Values estimated by a neural network for materials that may not exist (not calculations).

compound & symmetry & case & functional & remark & result \\
\hline
Hf3CrB7 & Cmcm & (110) surface & ML-DFT-r2SCAN & - & vacuum work function 4.23 eV \\
La & No. 194 & dilute S solute & ML-DFT-r2SCAN & - & enthalpy of solution from the pure element -2.73 eV \\
amorphous Zr0.78Al0.22O1.89 & - & - & ML-r2SCAN+rVV10 & a learned potential made the glass & formation energy E_f -3.57 eV per atom \\
ordered Ca0.75Sr0.25Se & No. 157 & - & ML-DFT-HSE06 & - & estimated band gap 3.21 eV \\